{"compound": "Ti6GaN", "space_group": "R-3", "system": "(3-2-12) surface plane", "method": "an ML model of the study of adsorption in HSE06 (starting from r2SCAN's structures)", "adsorption energy of OH by HSE06 [eV]": -2.6}
{"compound": "AgGa2", "space_group": "Fm-3m", "system": "(111) surface plane", "method": "ML-RPBE", "adsorption energy of N by RPBE [eV]": 1.2}
{"compound": "Pd2Pt8Ga", "space_group": "C2/m", "system": "(20-1) surface plane", "method": "an ML model of the study of adsorption in HSE06+D4 (starting from r2SCAN's structures)", "adsorption energy of H by HSE06+D4 [eV]": -0.8}
{"compound": "RuCo", "space_group": "Pm-3m", "system": "(110) surface", "method": "ML-RPBE", "adsorption energy of Cl by RPBE [eV]": -1.1}
{"compound": "TeAs2Pb3Se8", "space_group": "C2", "system": "(100) surface", "method": "ML-r²SCAN", "adsorption energy of F by r2SCAN [eV]": 0.4}
{"compound": "Mn3MoSe6", "space_group": "P-1", "system": "(113) surface plane", "method": "ML-RPBE", "adsorption energy of H by RPBE [eV]": 0.3}
{"compound": "LiMg4CrBr12", "space_group": "P2_12_12", "system": "(310) surface plane", "method": "ML-RPBE", "adsorption energy of H by RPBE [eV]": 0.2}
{"compound": "MgBeS2", "space_group": "P-4m2", "system": "(112) surface", "method": "ML-RPBE", "adsorption energy of H2O by RPBE [eV]": -0.8}
{"compound": "Co4Ni4IrCu3", "space_group": "P-3m1", "system": "(01-12) surface", "method": "ML-RPBE", "adsorption energy of C by RPBE [eV]": 1.9}
{"compound": "PrIrMg6", "space_group": "P4/mmm", "system": "(001) surface plane", "method": "ML-RPBE", "adsorption energy of CO by RPBE [eV]": -1.0}
{"compound": "VMn2As", "space_group": "Fm-3m", "system": "(211) surface plane", "method": "ML-RPBE", "adsorption energy of OH by RPBE [eV]": -1.2}
{"compound": "Y2(TeO3)3", "space_group": "Pnma", "system": "(100) surface", "method": "ML-RPBE", "adsorption energy of H by RPBE [eV]": 0.6}
{"compound": "Sr2Au2Sn", "space_group": "C2/c", "system": "(20-1) surface plane", "method": "ML-r²SCAN", "adsorption energy of OH by r2SCAN [eV]": -1.7}
{"compound": "YGaO3", "space_group": "Pcca", "system": "(012) surface plane", "method": "ML-RPBE", "adsorption energy of H by RPBE [eV]": 0.6}
{"compound": "Ti4C", "space_group": "Cmmm", "system": "(010) surface plane", "method": "ML-RPBE", "adsorption energy of H by RPBE [eV]": -1.0}
{"compound": "Hf2Tl2N", "space_group": "P-3m1", "system": "(02-23) surface", "method": "ML-r²SCAN", "adsorption energy of O by r2SCAN [eV]": -2.1}
{"compound": "C12H19NO6", "space_group": "P2_1", "system": "(111) surface plane", "method": "an ML model of the study of adsorption in HSE06 (starting from r2SCAN's structures)", "adsorption energy of F by HSE06 [eV]": 1.0}
{"compound": "LuH2", "space_group": "Fm-3m", "system": "(311) surface plane", "method": "ML-RPBE", "adsorption energy of OOH by RPBE [eV]": 2.0}
{"compound": "LaNiCN", "space_group": "P4/nmm", "system": "(001) surface plane", "method": "ML-RPBE", "adsorption energy of N by RPBE [eV]": 0.5}
{"compound": "RhAs", "space_group": "P6_3/mmc", "system": "(0001) surface plane", "method": "ML-RPBE", "adsorption energy of C by RPBE [eV]": 3.2}
{"compound": "Ti3FeNi2", "space_group": "P4/mmm", "system": "(100) surface", "method": "ML-RPBE", "adsorption energy of H by RPBE [eV]": -0.7}
{"compound": "CsNpIr9S15", "space_group": "R-3m", "system": "(0001) surface plane", "method": "ML-RPBE", "adsorption energy of H by RPBE [eV]": 0.2}
{"compound": "ScRu2", "space_group": "P6_3/mmc", "system": "(10-11) surface plane", "method": "an ML model of the study of adsorption in HSE06+D4 (starting from r2SCAN+rVV10's structures)", "adsorption energy of C by HSE06+D4 [eV]": 1.1}
{"compound": "Sc2OsAl", "space_group": "P4/mmm", "system": "(001) surface plane", "method": "an ML model of the study of adsorption in HSE06+D4 (starting from r2SCAN's structures)", "adsorption energy of N by HSE06+D4 [eV]": -2.7}
{"compound": "HfNiGe", "space_group": "Pnma", "system": "(101) surface plane", "method": "an ML model of the study of adsorption in HSE06+D4 (starting from r2SCAN's structures)", "adsorption energy of O by HSE06+D4 [eV]": -2.5}
{"compound": "Ca2BeZn3N4", "space_group": "P21/m", "system": "(001) surface", "method": "an ML model of the study of adsorption in HSE06+D4 (starting from r2SCAN's structures)", "adsorption energy of CO by HSE06+D4 [eV]": -1.3}
{"compound": "Cu7Pt4Mg", "space_group": "Cm", "system": "(110) surface plane", "method": "ML-r²SCAN", "adsorption energy of CO by r2SCAN [eV]": -1.8}
{"compound": "RuIr2", "space_group": "Immm", "system": "(121) surface plane", "method": "ML-RPBE", "adsorption energy of N by RPBE [eV]": -0.3}
{"compound": "FeIr4Si", "space_group": "R-3m", "system": "(0001) surface", "method": "an ML model of the study of adsorption in HSE06 (starting from r2SCAN's structures)", "adsorption energy of H by HSE06 [eV]": -0.4}
{"compound": "LaCu3Te4", "space_group": "Pm-3n", "system": "(211) surface plane", "method": "ML-r²SCAN", "adsorption energy of H2O by r2SCAN [eV]": -0.9}
{"compound": "Hf6Zr15In5Cu", "space_group": "I4mm", "system": "(001) surface plane", "method": "ML-RPBE", "adsorption energy of C by RPBE [eV]": 0.1}
{"compound": "Sr2Co3Ge5", "space_group": "C2/c", "system": "(11-1) surface plane", "method": "an ML model of the study of adsorption in HSE06+D4 (starting from r2SCAN's structures)", "adsorption energy of OH by HSE06+D4 [eV]": -1.1}